# A fitted model's guesses for known or invented materials

| crystal | symmetry | functional | bulk modulus [GPa] |
|---|---|---|---|
| TiIrZnAl | F-43m | ML-DFT-r2SCAN | 185 |
| Ta2Al7VGe2 | Immm | ML-DFT-r2SCAN | 132 |